Learned estimates of DFT results for real and hypothetical materials (not simulated directly)

formula & symmetry & functional & mean phonon frequency [cm-1] \\
\hline
RbTlIn2Te2Se2 & P4bm & ML-r2SCAN meta-GGA & 94 \\
LiNd$_2$NbO$_6$ & P2$_1$/c, no. 14 & ML-r2SCAN meta-GGA & 328 \\
K$_3$TaTi$_2$Cu$_3$S$_9$ & P2$_1$/m, no. 11 & ML-r2SCAN meta-GGA & 195 \\
CaFeCrO$_4$ & Imma, no. 74 & ML-r2SCAN+U & 365 \\
Th$_3$OBi & R$\bar{3}$, no. 148 & ML-r2SCAN meta-GGA & 127 \\
PbTe$_3$O$_4$F$_6$ & Fm$\bar{3}$m, no. 225 & ML-r2SCAN meta-GGA & 274 \\
RbCO$_3$ & C2/c, no. 15 & ML-r2SCAN meta-GGA & 507 \\
Y3Ga3Al2SnO14 & P321 & ML-r2SCAN meta-GGA & 387 \\
BaMnF$_6$ & R$\bar{3}$, no. 148 & ML-r2SCAN+U & 292 \\
Ag$_2$CuTiO$_4$ & P$\bar{1}$, no. 2 & ML-r2SCAN+U & 299 \\
NH$_4$CrF$_4$ & P4$_2$/mbc, no. 135 & ML-r2SCAN+U & 905 \\
Cs$_2$Se$_2$O$_7$ & C2/c, no. 15 & ML-r2SCAN meta-GGA & 335 \\
Cs$_2$LiCoF$_6$ & Immm, no. 71 & ML-r2SCAN+U & 222 \\
KVSn$_2$S$_7$ & C2, no. 5 & ML-r2SCAN meta-GGA & 200 \\
NaCrS$_2$ & R$\bar{3}$m, no. 166 & ML-r2SCAN meta-GGA & 226 \\
Ga$_2$MoO$_6$ & Pca2$_1$, no. 29 & ML-r2SCAN meta-GGA & 393 \\